A fitted model's guesses for known or invented materials:

tetragonal BaSiF$_6$ (P4$_2$/m) / ML-r2SCAN shifted to the HSE06 gap / birefringence at 589 nm: 0.0061
Sn2OAt2 (R-3m) / ML-r2SCAN shifted to the HSE06 gap + spin-orbit coupling / birefringence at 589 nm: 0.59
monoclinic C$_8$F$_6$AgRu$_3$ (P2$_1$/c) / ML-r2SCAN+rVV10 shifted to the HSE06 gap / birefringence at 589 nm: 0.70
trigonal Zn$_3$GeSe$_2$F$_6$ (P$\bar{3}$m1) / ML-r2SCAN+rVV10 shifted to the HSE06 gap / birefringence at 589 nm: 0.116
tetragonal Ba$_8$CoSn$_3$Si$_8$O$_{32}$ (P4) / ML-r2SCAN+U shifted to the HSE06 gap / birefringence at 589 nm: 0.045
monoclinic Na$_2$MnS$_3$ (C2/m) / ML-r2SCAN shifted to the HSE06 gap / birefringence at 589 nm: 0.76
Na3Y2Ag13Hg3Te14 (P-3m1) / ML-r2SCAN+rVV10 shifted to the HSE06 gap / birefringence at 589 nm: 0.247
monoclinic AgPb$_2$F$_5$ (C2/c) / ML-r2SCAN shifted to the HSE06 gap + spin-orbit coupling / birefringence at 589 nm: 0.038
orthorhombic Sr$_2$GeGaO$_5$ (Fmmm) / ML-r2SCAN+U shifted to the HSE06 gap / birefringence at 589 nm: 0.166
rhombohedral AgGaO$_2$ (R$\bar{3}$m) / ML-r2SCAN+U shifted to the HSE06 gap / birefringence at 589 nm: 0.102
Rb4Cr2Ga2OsO10 (P31m) / ML-r2SCAN shifted to the HSE06 gap / birefringence at 589 nm: 0.211
tetragonal MgGa$_2$H$_5$ (I4mm) / ML-r2SCAN shifted to the HSE06 gap / birefringence at 589 nm: 0.113